Estimates, from a fitted model

Columns: ML-estimated work function [eV]; ML-estimated volume per atom [Å³]; ML-estimated thermal conductivity [W/(cm K)]
La0.6Ca0.4B6 = 2.71 9.9 0.46
orthorhombic P0.99Sb0.01 (Cmce) = 4.18 19.6 0.23
Ag2CdSnSe4 = 5.17 27 0.008
tetragonal CoIn0.15Ga1.85Se4 (I-4) = 5.05 24 0.027
La0.52Sr0.48B6 = 2.63 10.1 0.41
SnH5Ru2CCl3 = 4.55 15.3 0.013
Cmcm GdIn1.04Ge0.96 = 3.90 23 0.13
PPd2 = 4.73 14.3 0.15